| Crystal | Symmetry | Theory | Cohesive energy (E_coh) [eV per atom] |
|---|---|---|---|
| Mg3Sc2Al3CrN9 | P3 | ML-r²SCAN | 5.23 |
| BaAu₂CuGa₂ | No. 164 | ML-r²SCAN | 3.54 |
| LaMg₂Pt₉ | No. 123 | ML-r²SCAN | 5.57 |
| Ba2AlPaO6 | Fm-3m | ML-r²SCAN | 6.62 |
| In₄C₃S | No. 194 | ML-r²SCAN | 4.43 |
| YSiFeO₅ | No. 152 | ML-r²SCAN | 6.32 |
| PtSbSe₄ | No. 119 | ML-r2SCAN+rVV10 | 3.51 |
| KCo₅Te₈ | No. 119 | ML-r²SCAN | 3.20 |
| LiCr₃₇Te₃₆ | No. 1 | ML-r²SCAN | 3.28 |
| MgNi₇P₂ | No. 139 | ML-r²SCAN | 4.46 |
| LaCa₃InN₄ | No. 111 | ML-r2SCAN+rVV10 | 4.58 |
| Ni₂GeF₆ | No. 2 | ML-r2SCAN+rVV10 | 4.26 |